Machine-learning estimates for known or invented materials (not first-principles results)

Calculations on Sc2CoNiZn10 [P4/mmm, no. 123] with ML-r²SCAN yield an Im ε_inter at ħω = 1.25 eV of 29.1.